Estimates for ideal, clean interfaces

* PdCoO₂(01-12) (R-3m)/CaNb₂O₄(010) (Pbcm) junction: ML-r2SCAN+rVV10 (remark: this method failed a lab check: work of separation) work of separation (WoS) 1.51 J m-2
* Pt₂Si(100) (I4/mmm)/ErMg(100) (Pm-3m) junction: ML-r2SCAN+rVV10 work of separation (WoS) 3.77 J m-2
* MgGeAs₂(100) (I-42d)/NaRhO₂(0001) (R-3m) junction: ML-r2SCAN+rVV10 work of separation (WoS) 1.2 J m-2
* Ti₃AlC₂(0001) (P6₃/mmc)/ZnGa₂S₄(100) (I-4) junction: ML-r2SCAN+rVV10 (remark: this method failed a lab check: work of separation) work of separation (WoS) 2.66 J m-2
* Cu(110) (Fm-3m)/Sr₂Ge(100) (Pnma) junction: ML-r2SCAN+rVV10 (remark: this method failed a lab check: work of separation) work of separation (WoS) 1.72 J m-2
* CdTe(110) (F-43m)/PrCuS₂(001) (P2₁/c) junction: ML-r2SCAN+rVV10 work of separation (WoS) 0.45 J m-2
* LiC(101) (Immm)/YF₃(101) (Pnma) junction: ML-r2SCAN+rVV10 work of separation (WoS) 0.48 J m-2
* TmAu(100) (Pm-3m)/LaRh₂(100) (Fd-3m) junction: ML-r2SCAN+rVV10 work of separation (WoS) 3.24 J m-2